Estimates for ideal, clean interfaces

* I4/mmm Ca4P2O(001) on P4/nmm BaHCl(001): surrogate r2SCAN+rVV10 interfacial work of separation 0.74 J/m2
* P6222 NbGe2(10-11) on P2/c YTaO4(001): surrogate r2SCAN+rVV10 (remark: this method failed a lab check: work of separation) interfacial work of separation 1.14 J/m2
* Pnma MoGe2(101) on P63/mmc Ti2GaN(0001): surrogate r2SCAN+rVV10 interfacial work of separation 4.13 J/m2
* Cu(111) on Hf-ended SrHfO3(010) (orthorhombic perovskite structure): surrogate r2SCAN+rVV10 (remark: this method failed a lab check: a work of adhesion's change between two substrates) interfacial work of separation 1.18 J/m2
* L12 ScRh3 (100) deposited on orthorhombic CsPbBr3 (010): surrogate r2SCAN+rVV10 (remark: this method failed a lab check: work of separation) interfacial work of separation 1.41 J/m2
* I4/mmm Hf3Te2(001) on Pnnm CuSe2(010): surrogate r2SCAN+rVV10 interfacial work of separation 0.37 J/m2
* Pnma MoO3(100) on F-43m ScPtSb(110): surrogate r2SCAN+rVV10 interfacial work of separation 1.37 J/m2
* Fm-3m ScSb(100) on P-6m2 WN(10-10): surrogate r2SCAN+rVV10 interfacial work of separation 1 J/m2
* Cmcm HfSi2(010) on C2/m TaSb2(10-1): surrogate r2SCAN+rVV10 interfacial work of separation 1.99 J/m2
* cubic NiAl (110) deposited on cubic MgTe2 (110): surrogate r2SCAN+rVV10 (remark: this method failed a lab check: work of separation) interfacial work of separation 1.34 J/m2
* hexagonal AuSn (0001) deposited on trigonal Sm2O2S (0001): surrogate r2SCAN+rVV10 (remark: this method failed a lab check: work of separation) interfacial work of separation 0.78 J/m2
* CuZn (110) coating on 4H-structured SiC (10−10): surrogate r2SCAN+rVV10 (remark: this method failed its lab check) interfacial work of separation 2.6 J/m2
* Pnnm InS(010) on R-3m RbErO2(10-14): surrogate r2SCAN+rVV10 interfacial work of separation 0.67 J/m2
* antifluorite Ir2P (100) deposited on monoclinic ZnAs2 (100): surrogate r2SCAN+rVV10 (remark: this method failed a lab check: work of separation) interfacial work of separation 2.89 J/m2
* hexagonal NbN (10-11) deposited on tetragonal SrMoO4 (001): surrogate r2SCAN+rVV10 (remark: this method failed a lab check: work of separation) interfacial work of separation 2.35 J/m2
* tetragonal CuAl2 (110) deposited on tetragonal Sr4P2O (101): surrogate r2SCAN+rVV10 (remark: this method failed a lab check: work of separation) interfacial work of separation 1.4 J/m2
* face-centered cubic Ag (100) deposited on cubic PtP2 (100): surrogate r2SCAN+rVV10 (remark: this method failed a lab check: work of separation) interfacial work of separation 2.05 J/m2
* cubic Pd3Sn (111) deposited on orthorhombic Rb2P3 (001): surrogate r2SCAN+rVV10 (remark: this method failed a lab check: work of separation) interfacial work of separation 0.57 J/m2
* hexagonal Ti (0001) deposited on hexagonal NbSi2 (0001): surrogate r2SCAN+rVV10 interfacial work of separation 4.62 J/m2
* cubic LuMg (110) deposited on orthorhombic perovskite GdGaO3 (110): surrogate r2SCAN+rVV10 (remark: this method failed a lab check: work of separation) interfacial work of separation 2.43 J/m2
* body-centered cubic Mo (111) deposited on cubic Mg2Ge (111): surrogate r2SCAN+rVV10 (remark: this method failed a lab check: work of separation) interfacial work of separation 3.14 J/m2
* orthorhombic Pd3S (110) deposited on cubic RhSi (100): surrogate r2SCAN+rVV10 interfacial work of separation 2.94 J/m2
* hexagonal VB2 (10-12) deposited on kesterite-type Cu2ZnGeTe4 (001): surrogate r2SCAN+rVV10 (remark: this method failed a lab check: work of separation) interfacial work of separation 2.27 J/m2
* Fm-3m La(100) on Fm-3m BaO(100): surrogate r2SCAN+rVV10 (remark: this method failed a lab check: work of separation) interfacial work of separation 1.29 J/m2